{"formula": "Cu2SiSe3", "sg": "Cc", "xc": "ML-r²SCAN", "static relative permittivity": 12.0}
{"formula": "LuBiCl6", "sg": "C2", "xc": "ML-r2SCAN+rVV10", "static relative permittivity": 7.5}